Rough figures, taken from calculations and perturbed at random

According to approximate HSE06, N occupying one Te site directly beside N occupying one Te site in ZnTe in F-43m (remark: the host may rearrange around N_Te–N_Te(+2)) has an energy released by the reaction N_Te(-1) + N_Te(-1) + 4 h⁺ → N_Te–N_Te(+2) of 3.24 eV.
According to approximate HSE06, a nearest-neighbor pair of an oxygen interstitial and a tin atom occupying a silicon site in diamond cubic Si in Fd-3m has a binding energy for E_F pinned at the valence band's top of -0.29 eV.
At the approximate HSE06 level, the Ga_Si-Zr_Si pair in α-quartz SiO2 shows a binding energy when E_F lies at mid-gap of -0.33 eV.
According to approximate HSE06, a complex of an empty Ge lattice site and the Si_Ge substitutional defect at nearest-neighbour separation in α-quartz GeO2 (remark: Si_Ge–v_Ge(0) has rearranged away from the named sites; the host may rearrange around Si_Ge–v_Ge(0); Si_Ge–v_Ge can rearrange into a lower defect; v_Ge can rearrange into a lower defect) has an energy gain upon Si_Ge(0) + v_Ge(0) → Si_Ge–v_Ge(0) of 0.5 eV.
According to approximate HSE06, the P_N-Sc_Ga pair in wurtzite GaN has a binding energy for all-neutral constituents of -0.24 eV.
At the approximate HSE06 level, As in place of one B atom paired with interstitial H in zinc-blende BAs shows a defect-pair binding energy for As_B(+1) + H_i(-1) → As_B–H_i(0) of 1.18 eV.
At the approximate HSE06 level, the first-neighbour pair formed by a single Al atom replacing Zr and Hf at a site normally held by Zr in monoclinic ZrO2 shows a binding energy for all-neutral constituents of 0.17 eV.
According to approximate HSE06, Mg on In's site next to N on O's site in bixbyite In2O3 has a defect-pair binding energy for Mg_In(-1) + N_O(+3) → Mg_In–N_O(+2) of 2.6 eV.
At the approximate HSE06 level, the O-on-C substitution immediately neighbouring the H_i defect in 3C-SiC in F-43m shows a neutral complex dissociation energy of 2.66 eV.
According to approximate HSE06, the first-neighbour pair formed by a vacancy left by a missing Cu atom and a vacancy left by a missing Cu atom in Cu2O in Pn-3m (remark: the host may rearrange around v_Cu(0)) has a binding energy of the neutral pair of 0.32 eV.
According to approximate HSE06, B at a site normally held by Al and a single Si atom replacing Al on neighbouring sites in wurtzite AlN has an energy released by the reaction B_Al(0) + Si_Al(-1) → B_Al–Si_Al(-1) of 0.67 eV.
According to approximate HSE06, Si occupying one B site and the N monovacancy on neighbouring sites in bulk hexagonal BN (remark: Si_B–v_N(0) has rearranged away from the named sites) has a charge-neutral pair binding energy of 4.26 eV.
According to approximate HSE06, an extra, interstitial hydrogen atom paired with a hydrogen atom at an interstitial site in hexagonal La2O3 in P-3m1 has a binding energy (positive if they attract) (between neutral defects) of 3.96 eV.
At the approximate HSE06 level, a nearest-neighbor pair of an As vacancy and Sn replacing a Ga atom in zinc-blende GaAs in F-43m (remark: Sn_Ga–v_As can rearrange into a lower defect; v_As can rearrange into a lower defect) shows a binding energy in the neutral charge state of 2.05 eV.
According to approximate HSE06, the Al_Hf-Ta_Hf pair in polar orthorhombic HfO2 (remark: some electrons of Al_Hf–Ta_Hf(-5) may be the host's own; Al_Hf–Ta_Hf(-5) may not be converged; some electrons of Ta_Hf(-4) may be the host's own) has an association energy for Al_Hf(-1) + Ta_Hf(-4) → Al_Hf–Ta_Hf(-5) of -0.09 eV.
At the approximate HSE06 level, Al on Zr's site next to N on O's site in HfZrO4 in Pc (an ordered alloy) shows a binding energy associated with Al_Zr(-1) + N_O(-1) → Al_Zr–N_O(-2) of -0.7 eV.
According to approximate HSE06, a complex of magnesium on the aluminum site and substitutional zirconium on the aluminum sublattice in alpha-Al2O3 in R-3c has a binding energy associated with Mg_Al(-1) + Zr_Al(-1) → Mg_Al–Zr_Al(-2) of -0.28 eV.
At the approximate HSE06 level, Be on C's site next to O on C's site in C in Fd-3m shows a binding energy (positive if they attract) (Be_C(-1) + O_C(+1) → Be_C–O_C(0)) of 5.72 eV.
At the approximate HSE06 level, N occupying one P site immediately neighbouring substitutional O on the P site in zinc-blende GaP shows an equilibrium binding energy at mid-gap of 0.18 eV.
According to approximate HSE06, B on Si's site next to Mg on Si's site in β-Si3N4 (remark: the host may rearrange around B_Si–Mg_Si(+1)) has a complex binding energy for total charge +1 of 0.6 eV.
At the approximate HSE06 level, a complex of calcium in place of one yttrium atom and germanium in place of one yttrium atom in bixbyite Y2O3 (remark: some electrons of Ca_Y–Ge_Y(-3) may be the host's own; some electrons of Ge_Y(-2) may be the host's own) shows an energy lowering upon pairing, Ca_Y(-1) + Ge_Y(-2) → Ca_Y–Ge_Y(-3) of -0.3 eV.
According to approximate HSE06, substitutional P on the Si site paired with a vacant Si site at nearest-neighbour distance in SiGe, ordered as zinc blende (the real alloy is random) (remark: P_Si–v_Si(-2) can rearrange into a lower defect; P_Si–v_Si can rearrange into a lower defect; P_Si(+1) can rearrange into a lower defect) has a fixed-charge binding energy for P_Si(+1) + v_Si(-3) → P_Si–v_Si(-2) of 0.91 eV.
According to approximate HSE06, the first-neighbour pair formed by B on the Mg sublattice and Ga at a site normally held by Mg in MgO in Fm-3m has a binding energy (attraction positive) for B_Mg(+1) + Ga_Mg(+1) → B_Mg–Ga_Mg(+2) of -0.06 eV.
According to approximate HSE06, Ga on Sn's site next to interstitial H in rutile SnO2 has a fixed-charge binding energy for Ga_Sn(0) + H_i(+1) → Ga_Sn–H_i(+1) of 0.7 eV.